- CdMgSe₄Zn₂ (I4̄2m, No. 121), Sm atom occupying a Cd lattice site (Sm_Cd): ML-HSE06 (remark: further charges may be stable; 4f levels left out) (+/0) charge transition level above the VBM 2.45 eV
- HfO₄Ti (P1̄, No. 2), Cr atom occupying a Ti lattice site (Cr_Ti): ML-r2SCAN with HSE06 band edges (remark: further charges may be stable) (+/0) charge transition level above the VBM 1.92 eV
- In₆O₁₂Te (R3̄, No. 148), Sn atom occupying an In lattice site (Sn_In): ML-r2SCAN with HSE06 band edges (remark: further charges may be stable) (+/0) charge transition level above the VBM 2.86 eV
- Sc2Mo3N6 (P63/mcm), interstitial Mo: ML-DD-RSH-CAM (remark: further charges may be stable) (+/0) charge transition level above the VBM 0.60 eV
- S₄SiSn₂ (P2₁/c, No. 14), Hf atom occupying a Si lattice site (Hf_Si): ML-DD-RSH-CAM (remark: further charges may be stable) (+/0) charge transition level above the VBM 0.27 eV
- Ag₂S₄W (I4̄2m, No. 121), W on the S site (W_S): ML-r2SCAN+rVV10 with HSE06 band edges (remark: further charges may be stable) (+/0) charge transition level above the VBM 1.00 eV
- Sn3N4 (Fd-3m), Sb on Sn's site: ML-r2SCAN with HSE06 band edges (remark: further charges may be stable) (+/0) charge transition level above the VBM 1.59 eV
- CaMg2Bi2 (P-3m1, no. 164), substitutional Ce on the Bi site: ML-HSE06 (remark: further charges may be stable) (+/0) charge transition level above the VBM 0.21 eV
- CaMgN₂O₆ (R3̄, No. 148), interstitial O (Oᵢ): ML-r2SCAN with HSE06 band edges (remark: further charges may be stable) (+/0) charge transition level above the VBM 1.04 eV
- GaN (P63mc), interstitial N: ML-HSE06 (remark: further charges may be stable) (+/0) charge transition level above the VBM 2.00 eV
- Nd2MgSnO6 (P21/c), V on Mg's site: ML-r2SCAN with HSE06 band edges (remark: further charges may be stable; 4f levels left out) (+/0) charge transition level above the VBM 3.76 eV
- MgZn7O8 (P3m1), interstitial H: ML-r2SCAN with HSE06 band edges (remark: further charges may be stable) (+/0) charge transition level above the VBM 2.78 eV